Machine-learning estimates, not calculations

compound	functional	work of separation [J/m²]
Cmcm CaAg(010) on a P-6m2 WC(10-11) substrate	ML-estimated r2SCAN+rVV10	1.94
Pm-3n Nb3Pt(100) on P63/mmc NiSb(10-10)	ML-estimated r2SCAN+rVV10	3.16